All values below are estimates from a machine-learned model of what the named method would give, not calculations or measurements. Some random noise has been added.

The ML-r²SCAN value of the segregation energy (best interface site versus semiconductor bulk, negative values favour pile-up) for an extra Co atom between lattice sites at the boundary between Si(100) and a film of PtGe (remark: an idealized interface) is about -1.2 eV.
As for one Fe atom in an interstitial position at the junction of Ni3Ge and Si(110) (remark: an idealized interface), the segregation energy per dopant atom with ML-r²SCAN comes out at -2.6 eV.
Our ML-r²SCAN estimate of the segregation energy (dopant energy at the best interface site minus that inside the semiconductor) for B on a host lattice site sitting between the Zr0.7La0.3O1.85 film and the Si(100) surface (remark: an idealized interface; a learned potential made the glass) is -0.4 eV.
Turning to WC on Si(100) with interstitial Li at the interface (remark: an idealized interface), the ML-r²SCAN interface segregation energy (referenced to the dopant inside the semiconductor, negative if the best interface site attracts it) amounts to 0.01 eV.
The ML-r²SCAN prediction for the segregation energy per dopant atom of Pb (fcc) on Si(110) with the N_i defect at the interface (remark: an idealized interface) is about -1.2 eV.
The ML-r²SCAN interfacial segregation energy for the Al_Si substitutional defect in the interfacial region of V3Si/SiGe(100) (remark: an idealized interface) is -1.0 eV.
For a substitutional Ga atom at the plane of contact between Ru and Si(111) (remark: an idealized interface), we find the ML-r²SCAN interfacial segregation energy to be -0.7 eV.
Result for a single Be atom replacing Si at the boundary between Si3Ge(001) and a film of HfO2 (remark: an idealized interface; a learned potential made the glass), ML-r²SCAN level, segregation energy (minimum dopant energy over interface sites minus its energy within the semiconductor): -0.9 eV.
Property: interface segregation energy (lowest-energy interface site minus semiconductor bulk site); system: the Li interstitial at the boundary between Ge(111) and a film of ZrSi2 (remark: an idealized interface); ML-r²SCAN value: -0.9 eV.
For substitutional S at the junction of Hf3Si2 (U3Si2 type) and Si(111) (remark: an idealized interface), we find the ML-r²SCAN interfacial segregation energy to be about -2.33 eV.
Evaluating the bulk-to-interface segregation energy for interstitial Fe sitting between the Ti3Pt5 film and the Si(110) surface (remark: an idealized interface) with ML-r²SCAN gives -2.03 eV.
The table lists the ML-r²SCAN segregation energy for a single Ru interstitial at the buried interface of Ag-covered Ge(100) (remark: an idealized interface) as -1.9 eV.
The ML-r²SCAN value of the best-site segregation energy (interface minus semiconductor interior) for an extra Cr atom between lattice sites at the junction of Y (hcp) and Si(111) (remark: an idealized interface) is -1.3 eV.
When Sn substituting for Si where Rh2Sn meets Si(111) (remark: an idealized interface) is treated with ML-r²SCAN, the bulk-to-interface segregation energy is about -0.14 eV.
Here the dopant segregation energy (best interface site relative to the semiconductor interior, negative if the interface is preferred) for an interstitial B atom at the interface of Si(111) with an overlayer of Y5Ge3 (Mn5Si3 type) (remark: an idealized interface) is given by ML-r²SCAN as -2.68 eV.
For Ga (α-gallium) on Si(110) with substitutional In at the interface (remark: an idealized interface), we find the ML-r²SCAN bulk-to-interface transfer energy (dopant energy at the best interface site minus that in the semiconductor) to be about -1.3 eV.
